Surrogate-model predictions

| compound | functional | remark | ideal work of separation [J/m^2] |
|---|---|---|---|
| trigonal BaMg2P2(0001)/trigonal SnSe2(0001) junction | ML-r²SCAN+rVV10 | - | 0.52 |
| Fm-3m Pt(111) on Fd-3m Bi2Ru2O7(100) | ML-r²SCAN+rVV10 | - | 1.72 |
| P4/nmm PbClF(001) on F-43m ZnSe(110) | ML-r²SCAN+rVV10 | - | 0.23 |
| Pm-3m LaPd3(110) on Fm-3m DyH2(110) | ML-r²SCAN+rVV10 | - | 2.36 |
| cubic YSe(100)/cubic BaNbO3(100) junction | ML-r²SCAN+rVV10 | - | 1.86 |
| bcc W(100)/orthorhombic FeAl3Si2(100) junction | ML-r²SCAN+rVV10 | - | 4.72 |
| interface between Fe(110) and TiAl-terminated antiperovskite-type Ti3AlC(001) | ML-r²SCAN+rVV10 | this method has passed no lab check, and failed one on pairs that react | 3.77 |
| cubic PtSn2(110)/cubic TbHg(111) junction | ML-r²SCAN+rVV10 | - | 2.12 |
| orthorhombic GeSe(100)/L-Mg2NF(101) junction | ML-r²SCAN+rVV10 | - | 0.52 |
| Pnma IrSi(011) on P63/mmc AuSn(10-10) | ML-r²SCAN+rVV10 | - | 2.13 |
| hexagonal Mg(0001)/tetragonal MnPd(110) junction | ML-r²SCAN+rVV10 | - | 2.55 |
| P63/mmc PtSn(10-10) on Fm-3m Rh(110) | ML-r²SCAN+rVV10 | - | 3.25 |
| FeB-type ZrGe(001)/marcasite-type NiSb2(010) junction | ML-r²SCAN+rVV10 | - | 1.45 |
| cubic LaCd(100)/rhombohedral Al4C3(0001) junction | ML-r²SCAN+rVV10 | this method failed a lab check: work of separation | 1.41 |
| ε-Cu15Si4(100)/hexagonal Zn(0001) junction | ML-r²SCAN+rVV10 | - | 2.2 |
| Pnma Co2Si(100) on I4/mcm Ta2Ni(110) | ML-r²SCAN+rVV10 | - | 5.96 |
| orthorhombic NiGe(001)/orthorhombic BaCu2Se2(100) junction | ML-r²SCAN+rVV10 | this method failed a lab check: work of separation | 1.73 |
| P63/mmc TaS2(0001) on P63/mmc InSe(0001) | ML-r²SCAN+rVV10 | this method failed a lab check: work of separation | 0.28 |
| cubic ZrN(100)/tetragonal XeIF7(001) junction | ML-r²SCAN+rVV10 | this method failed a lab check: work of separation | 1.33 |
| Sb(0001) on ZrC(001) (rock salt structure) | ML-r²SCAN+rVV10 | this method has passed no lab check, and failed one on pairs that react | 0.77 |
| P63/mmc Ti2GaN(0001) on Fm-3m SnF3(100) | ML-r²SCAN+rVV10 | this method failed a lab check: work of separation | 3.75 |
| tetragonal SnO(001)/tetragonal BiOI(001) junction | ML-r²SCAN+rVV10 | - | 0.24 |
| P63/mmc Zn(0001) on P-3m1 MgBr2(0001) | ML-r²SCAN+rVV10 | this method failed a lab check: work of separation | 0.27 |
| Pnma Pt2Ge3(100) on Pnma IrSi(010) | ML-r²SCAN+rVV10 | - | 3.42 |
| interface between Ba(110) and α-MoB-type WB(110) | ML-r²SCAN+rVV10 | this method has passed no lab check, and failed one on pairs that react | 2 |
| Fd-3m LiGa(110) on Fd-3m YRh2(110) | ML-r²SCAN+rVV10 | - | 2.72 |
| R-3m PdCoO2(01-15) on R-3 ZnGeO3(0001) | ML-r²SCAN+rVV10 | this method failed a lab check: work of separation | 1.17 |
| monoclinic Hf2Te(100)/orthorhombic Co2Si(001) junction | ML-r²SCAN+rVV10 | - | 2.88 |
| cubic LaRh2(111)/TiSi2(001) (Fddd) junction | ML-r²SCAN+rVV10 | - | 3.06 |
| interface between Cu(111) and ζ-Fe2N-type V2C(110) | ML-r²SCAN+rVV10 | this method has passed no lab check, and failed one on pairs that react | 3.38 |
| fluorite CaF2(110)/tetragonal Ga2Te5(101) junction | ML-r²SCAN+rVV10 | - | 0.52 |
| Zn(0001) on Mo2N(001) (anti-anatase structure) | ML-r²SCAN+rVV10 | this method has passed no lab check, and failed one on pairs that react | 2.27 |